# Machine-learning estimates for known or invented materials (not calculations)

formula  symmetry  method  hole effective mass [m0]
Cs2AgYCl6  Fm-3m  ML-r²SCAN+rVV10  1.20